Compound & Space group & System & Theory & Remark & Result \\
\hline
Zr2TiGe2 & P4/mbm & (211) surface & ML-RPBE & - & RPBE-calculated oxygen adsorption energy ΔE_O* -2.94 eV \\
VFe on aluminum nitride (10-10) & - & - & ML-r2SCAN meta-GGA & - & interface energy 3.23 J m⁻² \\
strontium orthovanadate (01-12) deposited on hexagonal molybdenum ditelluride (0001) & - & - & ML-r2SCAN+rVV10 with HSE06 band edges & - & valence band offset ΔE_v (positive if lower in MoTe2) -2.31 eV \\
monolayer PdSe2 on MoSi2(110) & - & - & ML-r2SCAN+rVV10 with HSE06 band edges & this method failed a lab check & φ_Bn 0.83 eV \\
indium fluoride (10-14)/CaMgC2O6(10-14) stack & - & - & ML-r2SCAN+rVV10 & this method failed a lab check & interfacial work of separation 1.22 J m⁻² \\
cubic Ge2Si2O7 & No. 227 & absolute temperature 300 K & ML-r2SCAN+U & - & lattice thermal conductivity κ_l in the absence of isotopic disorder 3.5 W/m-K \\
MoCu & Cmcm & (150) surface & ML-r2SCAN meta-GGA & - & r2SCAN-calculated adsorption energy E_ads for CH3 0.05 eV \\
SiZrAlON glass (23.5 at.% Si, 12.1 at.% Zr, 1.1 at.% Al, 43.6 at.% O and 19.6 at.% N) & - & - & an ML model of a learned potential & - & mass density 3.54 g/cm^3 \\
orthorhombic Sb3Si(001) surface & No. 63 & - & ML-r2SCAN meta-GGA & - & workfunction 4.49 eV \\
tetragonal Na2Li2Mn2P2S & No. 107 & - & ML-r2SCAN+rVV10 & - & valence-band hole effective mass 1.01 mₑ \\
double-layer CrPS3 & - & - & ML-r2SCAN+rVV10 & this method failed a lab check & work of adhesion 0.270 J m⁻² \\
junction between InAlSb (6.25% In) and In0.4375Al0.5625As0.5Sb0.5 on a (001) In0.5Al0.5Sb substrate & - & - & ML-HSE06 + spin-orbit coupling & this method failed a lab check & conduction band offset ΔE_c (positive if lower in In0.0625Al0.9375Sb) -0.55 eV \\
trigonal SnPuTiO6 & No. 163 & - & ML-HSE06 hybrid DFT & - & predicted band gap 2.76 eV \\
SiBaON glass (33.4 at.% Si, 5.4 at.% Ba, 39.2 at.% O and 22 at.% N) & - & - & ML-r2SCAN meta-GGA & a learned potential made the glass & static relative permittivity 7.36 \\
cubic MgNiSb & No. 216 & neutral vacancy on the Ni sublattice, in the nickel-rich limit & ML-r2SCAN meta-GGA & - & ΔE_f 0.47 eV \\
ruthenium dioxide (110)/hexagonal cadmium selenide (0001)A stack & - & - & ML-r2SCAN+rVV10 & this method failed a lab check & interfacial work of separation 0.89 J m⁻² \\
junction between AlAsP (56.25% P) and magnesium sulfide on a (001) GaAs substrate & - & - & ML-HSE06 + spin-orbit coupling & this method failed a lab check & valence band offset ΔE_v (positive if lower in MgS) 2.07 eV \\
PdPt14Zn & Amm2 & - & ML-r2SCAN meta-GGA & - & heat of formation -0.06 eV per atom \\
crystalline Ta3ScN4 on amorphous HfO2 & - & - & ML-r2SCAN meta-GGA & a learned potential made the glass; this method failed a lab check & WF_eff 4.08 eV \\
orthorhombic Na2MgTe2 & No. 72 & - & ML-r2SCAN+rVV10 & - & modulus of elasticity in shear 9.1 GPa \\
As-S-Te glass (22 at.% S and 10 at.% Te, balance As) & - & - & ML-r2SCAN+rVV10 & a learned potential made the glass & Young's modulus (Y) 21.3 GPa \\
junction between AlAsSb (56.25% Sb) and Al0.1875Ga0.8125As0.125Sb0.875 on a (001) GaSb substrate & - & - & ML-HSE06 + spin-orbit coupling & this method failed a lab check & valence band offset ΔE_v (positive if lower in Al0.1875Ga0.8125As0.125Sb0.875) -0.47 eV \\
Ti3NbN & Pm-3m & - & ML-r2SCAN meta-GGA & - & heat of formation -0.81 eV per atom \\
rhombohedral RbSn2(PO4)3 & No. 148 & Y on the Sn site & ML-r2SCAN with HSE06 band edges & further charges may be stable & acceptor ionization energy (0/−) 1.69 eV \\